PtS3Zn (R-3), (11-20) surface plane by ML-r²SCAN → ionization potential (IP) 5.94 eV
Fm-3m Li2Te(111) on Imm2 SrSi6N8(010) by ML-r2SCAN+rVV10 with HSE06 band edges → VBO (Li2Te relative to SrSi6N8) 0.61 eV
melt-quenched amorphous Ge0.28Si0.15As0.04Se0.15S0.38 by ML-HSE06 (remark: a learned potential made the glass) → predicted bandgap energy with band tails omitted 2.38 eV
BaFe2GeSe6 (P1) by ML-HSE06 → optical permittivity ε_opt 7.19
tantalum nitride (11-20) [P-62m] deposited on tungsten trioxide (001) by ML-r2SCAN+rVV10 with HSE06 band edges (remark: this method failed a lab check) → φBn -0.64 eV
amorphous SiO2/HfO2 stack with an oxide layer whose cations are 75% tellurium and 25% dysprosium by ML-r²SCAN (remark: a learned potential made the glass; this method failed a lab check; the HfO2 is largely crystalline) → ΔVT -0.692 V
Bi2O7Ru (P2_1/m) by ML-r2SCAN+rVV10 → predicted energy band gap 0.00 eV
melt-quenched amorphous Si0.48La0.33B0.19O1.74 by ML-r2SCAN with HSE06's shift (remark: a learned potential made the glass; this method failed a lab check) → predicted Tauc-plot optical bandgap 6.50 eV
amorphous alumina/crystalline Ta3HfN4 interface by ML-r²SCAN (remark: a learned potential made the glass) → unrelaxed work of separation 1.04 J m⁻²
Cr4Pt12Si3Ti2 (I4/mmm) by ML-r²SCAN → predicted energy band gap 0.00 eV
melt-quenched amorphous Sb0.34Te0.34Se0.32 by ML-r2SCAN+rVV10 (remark: a learned potential made the glass) → material density 5.54 g/cm3
melt-quenched amorphous lanthanum hafnium aluminum silicon oxynitride (Hf/(La+Hf+Al+Si) = 0.13, Si/(La+Hf+Al+Si) = 0.08, Al/(La+Hf+Al+Si) = 0.07, N/(N+O) = 0.11) by ML-r2SCAN+rVV10 (remark: a learned potential made the glass) → material density 6.30 g/cm3
AgAlB16Ni6O48Sn8 (R-3) by ML-r²SCAN → r2SCAN-calculated ε_inf 3.51
CaF2O10Se2V2Zn (Cm), v_O by ML-r2SCAN with HSE06 band edges (remark: further charges may be stable) → (+/0) donor level above the valence band 2.78 eV
melt-quenched amorphous Te0.54In0.25Al0.21O1.77 by ML-r2SCAN+rVV10 (remark: a learned potential made the glass) → formation energy -1.69 eV/atom
Mg4Se3Te (P-43m), Cl_Te by ML-HSE06 (remark: further charges may be stable) → (+/0) donor level above the valence band 3.08 eV
BeO20Sr15Zn4 (P1) by ML-r2SCANh (remark: without LO-TO splitting) → ω_max(Γ) 697 cm^-1
Nb2O11Y4 (P-1) by ML-r²SCAN → lattice contribution to the thermal conductivity at 300 K (directional average, single isotope per element, r2SCAN + BTE) 3.3 W/mK
In4Sb3As (I-42m), C on Sb's site by ML-HSE06 (remark: further charges may be stable) → (0/−) acceptor level above the valence band 0.02 eV
As3FeLi2O16Te2 (P3_121) by ML-r2SCAN and r2SCAN+rVV10 → ε(0) 10.6
Ag2CaCl6Pb (R3) by ML-r²SCAN → heat of formation -1.48 eV/atom
InF3 (R-3c), V on In's site by ML-HSE06 (remark: further charges may be stable) → (0/−) acceptor level above the valence band 5.99 eV
Fe2O12W3 (P-1) by ML-r2SCAN+U → effective mass of electrons 28 m₀
Mo2O7Zn (P2_1) by ML-r²SCAN → r2SCAN-calculated ε_inf 3.13